# Predictions of a model fitted to DFT for real and hypothetical materials

Yb on α-Ga2O3(0001) by ML-r2SCAN -> energy per unit interface area -6.57 J/m2
Ta3B4/GaAs (001) by ML-r2SCAN -> energy per unit interface area 1.78 J/m2
Ni2Si on Cd2SeTe(110) by ML-r2SCAN -> energy per unit interface area 1.47 J/m2
Fe/4H-SiC (0001) by ML-r2SCAN -> energy per unit interface area 4.31 J/m2